Calculated results with some random noise added

| Compound | Space group | System | Theory | Remark | Result |
|---|---|---|---|---|---|
| HfZrO4 | Pc | first-neighbour pair formed by the C_O substitutional defect and one F atom in place of a host O atom, an ordered alloy | approximate HSE06 | - | ε(-2/-3) above the valence band maximum 5.1 eV |
| β-Ga2O3 | - | Ti on the Ga sublattice next to an extra O atom between lattice sites | approximate HSE06 | - | +2/+1 charge-state transition energy above the VBM 0.8 eV |
| m-HfO2 | - | complex of Ba substituting for Hf and substitutional N on the O sublattice | approximate HSE06 | Ba_Hf–N_O(+4) may not be converged; the host may rearrange around Ba_Hf–N_O(+3); the host may rearrange around Ba_Hf–N_O(+4) | +4/+3 level, VBM-referenced 0.73 eV |
| 4H-SiC | - | complex of one H atom in an interstitial position and substitutional Ti on the Si site at nearest-neighbour separation | approximate HSE06 | - | transition level above valence band (+1/-1) 2.26 eV |
| monoclinic ZrO2 | - | one Ta atom in place of a host Zr atom as a nearest neighbour of Sc occupying one Zr site | approximate HSE06 | - | transition level above valence band (0/-1) 4.81 eV |
| wurtzite GaN | - | C_N-Cd_Ga pair | approximate HSE06 | - | +2/-1 level relative to the VBM 1 eV |
| MgO | Fm-3m | N on O's site | approximate HSE06 | - | +1/0 thermodynamic level (from VBM) 1.03 eV |
| InGaZnO4 | P2/m | interstitial O next to interstitial O, an ordered alloy | approximate HSE06 | O_i–O_i(-4) may not be converged; at or just beyond a band edge in HSE06 | energy of the -2/-4 transition above the valence band top 2.52 eV |
| alpha-quartz SiO2 | - | nearest-neighbor pair of interstitial oxygen and zirconium in place of one silicon atom | approximate HSE06 | - | ε(+2/+1) referenced to the valence band edge 0.63 eV |
| alpha-Al2O3 | - | Cl_O substitution paired with Ga at an Al site | approximate HSE06 | - | transition level above valence band (+2/+1) 0.07 eV |
| anatase TiO2 | I41/amd | Mg replacing a Ti atom next to a Mg atom occupying a Ti site | approximate HSE06 | the host may rearrange around Mg_Ti–Mg_Ti(0); the host may rearrange around Mg_Ti–Mg_Ti(-1) | transition level above valence band (0/-1) 0.46 eV |
| C | Fd-3m | nearest-neighbor pair of S on the C site and N at a C site | approximate HSE06 | N_C–S_C(-1) has rearranged away from the named sites; N_C–S_C(-2) has rearranged away from the named sites; at or just beyond a band edge in HSE06 | thermodynamic -1/-2 level above the valence band 5.37 eV |